Estimated by a model fitted to DFT

ScPt(110)/scandium vanadate (101) / estimated r²SCAN+rVV10 (remark: this method failed a lab check: work of separation) / work of separation per unit area 1.94 J m⁻²
trivanadium silicide (110)/actinium(110) / estimated r²SCAN+rVV10 / work of separation per unit area 2.7 J m⁻²
K3OI(110)/dicalcium aluminate (010) / estimated r²SCAN+rVV10 / work of separation per unit area 0.38 J m⁻²
Fm-3m SrCl2(111) on R-3m CdCl2(0001) / estimated r²SCAN+rVV10 / work of separation per unit area 0.19 J m⁻²
Ta4N5(001)/LaCd(111) / estimated r²SCAN+rVV10 / work of separation per unit area 2.23 J m⁻²
silver(001) on top of MnP-structured platinum silicide (011) / estimated r²SCAN+rVV10 (remark: this method has passed no lab check, and failed one on pairs that react) / interface separation energy 2.17 J m⁻²
tantalum disilicide (0001)/erbium(0001) / estimated r²SCAN+rVV10 / work of separation per unit area 3.47 J m⁻²
palladium(100)/mercuric fluoride (100) / estimated r²SCAN+rVV10 (remark: this method failed a lab check: work of separation) / work of separation per unit area 1.95 J m⁻²